ML estimates for known or invented materials (not simulated directly).

We ran ML-r2SCAN+rVV10 with HSE06 band edges on As substituting for Se in AgGaP2Se6 (P-31c, no. 163) (remark: further charges may be stable) and found that its (0/−) charge transition level below the CBM is 0.54 eV.
When Ge6IrPt5 (P2/m, no. 10) is calculated with ML-r2SCAN, the elastic tensor component C11 is 257 GPa.
When Sc6Ru5Pt (Immm, no. 71) is calculated with ML-r2SCAN, the reflectance at 633 nm is 42.5 %.
When the R3m Ga3PO7(11-20)/Fm-3m TiC(100) interface, lattice match 2 is calculated with ML-r2SCAN+rVV10, the smallest cross-interface atomic separation is 1.89 Å.